Machine-learning estimates for materials that may not exist.

With ML-r2SCAN+rVV10, we obtain for HfZrTl4O6 (P-1) (300 K) an isotopically pure lattice thermal conductivity of 1.41 W m⁻¹ K⁻¹. Calculations on KRaP (Pnma) with ML-r2SCAN yield an isotropic average of the lattice thermal conductivity tensor at 300 K without isotopic disorder (phonon Boltzmann equation, r2SCAN meta-GGA) of 0.98 W m⁻¹ K⁻¹. Calculations on ZnSnTe2 (Pna21) with ML-r2SCAN+rVV10 yield an isotropic average of the lattice thermal conductivity tensor at 300 K without isotopic disorder (phonon Boltzmann equation, r2SCAN meta-GGA) of 1.94 W m⁻¹ K⁻¹. Calculations on CaTa16ZnO36F12 (P3m1) (at 300 K) with ML-r2SCAN yield an isotopically pure lattice thermal conductivity of 2.51 W m⁻¹ K⁻¹. Calculations on La3LiGeS7 (P63) (300 K) with ML-r2SCAN yield an isotopically pure lattice thermal conductivity of 2.44 W m⁻¹ K⁻¹. With ML-r2SCAN+rVV10, we obtain for Sb2Se2S (R3m) (300 K) an isotopically pure lattice thermal conductivity of 1.36 W m⁻¹ K⁻¹. With ML-r2SCAN, we obtain for Sb2O3(SO4)2 (R32) (300 K) an isotopically pure lattice thermal conductivity of 2.14 W m⁻¹ K⁻¹. Calculations on C18H32N4O4 (P-1) (300 K) with ML-r2SCAN yield an isotopically pure lattice thermal conductivity of 1.65 W m⁻¹ K⁻¹. Calculations on BaNiMn3O8 (R-3m) (300 K) with ML-r2SCAN+U yield an isotopically pure lattice thermal conductivity of 11.1 W m⁻¹ K⁻¹. Calculations on InIrAsO6 (P-31c) (at 300 K) with ML-r2SCAN+U yield an isotopically pure lattice thermal conductivity of 12.7 W m⁻¹ K⁻¹. With ML-r2SCAN, we obtain for Ca3LaRhO6 (R-3c) (300 K) an isotopically pure lattice thermal conductivity of 2.38 W m⁻¹ K⁻¹. With ML-r2SCAN+U, we obtain for MnCrSnO6 (P42nm) (300 K) an isotopically pure lattice thermal conductivity of 19.6 W m⁻¹ K⁻¹. Calculations on InGaPb2S2O2 (P21/c) (temperature: 300) with ML-r2SCAN+rVV10 yield an isotropic average of the lattice thermal conductivity tensor at 300 K without isotopic disorder (phonon Boltzmann equation, r2SCAN meta-GGA) of 1.23 W m⁻¹ K⁻¹. Calculations on BaTi2O4 (P21/m) (temperature: 300) with ML-r2SCAN yield an isotropic average of the lattice thermal conductivity tensor at 300 K without isotopic disorder (phonon Boltzmann equation, r2SCAN meta-GGA) of 5.9 W m⁻¹ K⁻¹. Calculations on P2Te3 (P21/c) with ML-r2SCAN+rVV10 yield an isotropic average of the lattice thermal conductivity tensor at 300 K without isotopic disorder (phonon Boltzmann equation, r2SCAN meta-GGA) of 1.55 W m⁻¹ K⁻¹. Calculations on Sr2RaMgSe4 (P2/m) (at 300 K) with ML-r2SCAN+rVV10 yield an isotopically pure lattice thermal conductivity of 1.43 W m⁻¹ K⁻¹. Calculations on Ac2Ca(SrSe3)2 (Pmmn) with ML-r2SCAN yield an isotropic average of the lattice thermal conductivity tensor at 300 K without isotopic disorder (phonon Boltzmann equation, r2SCAN meta-GGA) of 2.94 W m⁻¹ K⁻¹. With ML-r2SCAN+rVV10, we obtain for P10S9O6 (R-3m) (300 K) an isotopically pure lattice thermal conductivity of 1.14 W m⁻¹ K⁻¹. Calculations on BeSr4Se5 (I-4) with ML-r2SCAN+rVV10 yield an isotropic average of the lattice thermal conductivity tensor at 300 K without isotopic disorder (phonon Boltzmann equation, r2SCAN meta-GGA) of 1.92 W m⁻¹ K⁻¹. With ML-r2SCAN, we obtain for KNaLiAuO2 (Pnnm) (300 K) an isotopically pure lattice thermal conductivity of 1.95 W m⁻¹ K⁻¹. With ML-r2SCAN, we obtain for LiGa3Sb2S2 (P-4m2) (temperature: 300) an isotropic average of the lattice thermal conductivity tensor at 300 K without isotopic disorder (phonon Boltzmann equation, r2SCAN meta-GGA) of 10.9 W m⁻¹ K⁻¹. Calculations on Li4Zn3S5 (I-4m2) with ML-r2SCAN+rVV10 yield an isotropic average of the lattice thermal conductivity tensor at 300 K without isotopic disorder (phonon Boltzmann equation, r2SCAN meta-GGA) of 9.2 W m⁻¹ K⁻¹. Calculations on corundum-type thulium(III) sulfide (300 K) with ML-r2SCAN yield an isotopically pure lattice thermal conductivity of 6.6 W m⁻¹ K⁻¹. With ML-r2SCAN, we obtain for Sm3ReO7 (Amm2) (at 300 K) an isotopically pure lattice thermal conductivity of 2.69 W m⁻¹ K⁻¹.